Machine-learning estimates for real and hypothetical materials (not calculations):

PtNiS2 [Pmmm] was studied in ML-DFT-PBEsol, where its energy of formation equals -0.41 eV/atom. P-3m1 ZrTe2(0001) on I-42d CuGaS2(101) was studied in ML-r2SCAN+rVV10 (remark: this method failed a lab check), where its work of separation equals 0.25 J/m².